Properties predicted by machine learning for materials that may not exist (not simulated directly):

YSi2(10-10) (P6/mmm) on a LiBr(100) (Fm-3m) substrate by ML-r2SCAN+rVV10 with HSE06 band edges (remark: this method failed a lab check) -> electron barrier 3.30 eV
Ag(110) (Fm-3m) on an Y2Ti2O7(100) (Fd-3m) substrate by ML-r2SCAN+rVV10 with HSE06 band edges (remark: this method failed a lab check) -> electron barrier 1.10 eV
Pnma PdSi(111) on Pnma YAlO3(001) by ML-r2SCAN+rVV10 with HSE06 band edges (remark: this method failed a lab check) -> electron barrier 3.41 eV
Al(111) (Fm-3m) on a SnO(001) (P4/nmm) substrate by ML-r2SCAN+rVV10 with HSE06 band edges (remark: this method failed a lab check) -> electron barrier -0.17 eV
MgAg(110) (Pm-3m) on a MgF2(110) (P42/mnm) substrate by ML-r2SCAN+rVV10 with HSE06 band edges (remark: this method failed a lab check) -> electron barrier 2.17 eV
TaC(100) (Fm-3m) on a PbF2(110) (Fm-3m) substrate by ML-r2SCAN+rVV10 with HSE06 band edges (remark: this method failed a lab check) -> electron barrier 1.17 eV
Mo2C(010) (Pbcn) on a Na2Se(111) (Fm-3m) substrate by ML-r2SCAN+rVV10 with HSE06 band edges (remark: this method failed a lab check) -> electron barrier 0.19 eV
CoGa(110) (Pm-3m) on an InPO4(011) (Cmcm) substrate by ML-r2SCAN+rVV10 with HSE06 band edges (remark: this method failed a lab check) -> electron barrier 1.50 eV
V3Sn(110) (Pm-3n) on a LaSeF(10-10) (P63/mmc) substrate by ML-r2SCAN+rVV10 with HSE06 band edges (remark: this method failed a lab check) -> electron barrier 0.22 eV
VN(100) (Fm-3m) on a GeO2(100) (P42/mnm) substrate by ML-r2SCAN+rVV10 with HSE06 band edges (remark: this method failed a lab check) -> electron barrier -0.06 eV
NbC(100) (Fm-3m) on a RbAu(110) (Pm-3m) substrate by ML-r2SCAN+rVV10 with HSE06 band edges (remark: this method failed a lab check) -> electron barrier -0.09 eV
Au(111) (Fm-3m) on a LaOBr(001) (P4/nmm) substrate by ML-r2SCAN+rVV10 with HSE06 band edges (remark: this method failed a lab check) -> electron barrier 2.00 eV
Fm-3m Al(111) on I-42d AgGaS2(101) by ML-r2SCAN+rVV10 with HSE06 band edges (remark: this method failed a lab check) -> electron barrier 0.75 eV
TiSi2(111) (Fddd) on an Y2SiO5(10-1) (C2/c) substrate by ML-r2SCAN+rVV10 with HSE06 band edges (remark: this method failed a lab check) -> electron barrier 2.20 eV
P63/mmc Nb2GaC(0001) on P-3m1 ZrS2(0001) by ML-r2SCAN+rVV10 with HSE06 band edges (remark: this method failed a lab check) -> electron barrier 0.19 eV
Zr(10-11) (P63/mmc) on a KErS2(10-14) (R-3m) substrate by ML-r2SCAN+rVV10 with HSE06 band edges (remark: this method failed a lab check; 4f levels left out) -> electron barrier 0.37 eV
Al(110) (Fm-3m) on a Li3PO4(101) (Pnma) substrate by ML-r2SCAN+rVV10 with HSE06 band edges (remark: this method failed a lab check) -> electron barrier 2.88 eV
Ti2AlC(0001) (P63/mmc) on a SnO2(110) (P42/mnm) substrate by ML-r2SCAN+rVV10 with HSE06 band edges (remark: this method failed a lab check) -> electron barrier -0.58 eV
P4/mmm TiAl(110) on Pm-3m KMgF3(100) by ML-r2SCAN+rVV10 with HSE06 band edges (remark: this method failed a lab check) -> electron barrier 3.11 eV
Mo(110) (Im-3m) on a Si3N4(10-10) (P63/m) substrate by ML-r2SCAN+rVV10 with HSE06 band edges (remark: this method failed a lab check) -> electron barrier 3.36 eV
Im-3m W(100) on I-42m Cu2CdSnTe4(001) by ML-r2SCAN+rVV10 with HSE06 band edges (remark: this method failed a lab check) -> electron barrier 0.33 eV
Mo(110) (Im-3m) on an AgAlS2(101) (I-42d) substrate by ML-r2SCAN+rVV10 with HSE06 band edges (remark: this method failed a lab check) -> electron barrier 1.18 eV
Hf(0001) (P63/mmc) on a PdSe2(001) (Pbca) substrate by ML-r2SCAN+rVV10 with HSE06 band edges (remark: this method failed a lab check) -> electron barrier 0.35 eV
LaMg(111) (Pm-3m) on a BaMg2As2(0001) (P-3m1) substrate by ML-r2SCAN+rVV10 with HSE06 band edges (remark: this method failed a lab check) -> electron barrier 0.23 eV
HfB2(10-11) (P6/mmm) on a ZnF2(100) (P42/mnm) substrate by ML-r2SCAN+rVV10 with HSE06 band edges (remark: this method failed a lab check) -> electron barrier 1.27 eV
HoRh(100) (Pm-3m) on an In4Te3(010) (Pnnm) substrate by ML-r2SCAN+rVV10 with HSE06 band edges (remark: this method failed a lab check; 4f levels left out) -> electron barrier 0.22 eV
P6/mmm MgB2(10-10) on R-3m Bi2GeTe4(0001) by ML-r2SCAN+rVV10 with HSE06 band edges (remark: this method failed a lab check) -> electron barrier -0.32 eV
FeRh(100) (Pm-3m) on a Cu2SiS3(010) (Cc) substrate by ML-r2SCAN+rVV10 with HSE06 band edges (remark: this method failed a lab check) -> electron barrier 1.48 eV
Fm-3m YSe(100) on R-3m GeSb2Te4(0001) by ML-r2SCAN+rVV10 with HSE06 band edges (remark: this method failed a lab check) -> electron barrier -0.29 eV
LaCd(110) (Pm-3m) on a CaO(100) (Fm-3m) substrate, lattice match 2 by ML-r2SCAN+rVV10 with HSE06 band edges (remark: this method failed a lab check) -> electron barrier 1.26 eV
TiW(110) (Fd-3m) [bcc (110)] on a Bi2Te3(0001) (R-3m) substrate by ML-r2SCAN+rVV10 with HSE06 band edges (remark: this method failed a lab check) -> electron barrier -0.63 eV
Fm-3m YSb(100) on P-3m1 La2O2S(0001), fit 2 by ML-r2SCAN+rVV10 with HSE06 band edges (remark: this method failed a lab check) -> electron barrier 1.28 eV